A fitted model's guesses for possibly hypothetical materials (not calculations).

- LaZn₅(0001) [P6/mmm] on Zr₂N₂S(0001) [P6₃/mmc]: ML-r²SCAN+rVV10 with HSE06 band edges (remark: this method failed a lab check) electron barrier -0.16 eV
- P63/mmc Mo2GaC(10-10) on R-3m RbSmSe2(10-14): ML-r²SCAN+rVV10 with HSE06 band edges (remark: this method failed a lab check; 4f levels left out) electron barrier 0.84 eV
- Pt₂Si(100) [I4/mmm] on Bi₂Te₃(0001) [R3̄m], fit 2: ML-r²SCAN+rVV10 with HSE06 band edges (remark: this method failed a lab check) electron barrier -0.66 eV
- Nb(110) [Im3̄m] on BaTiO₃(100) [Amm2]: ML-r²SCAN+rVV10 with HSE06 band edges (remark: this method failed a lab check) electron barrier 0.28 eV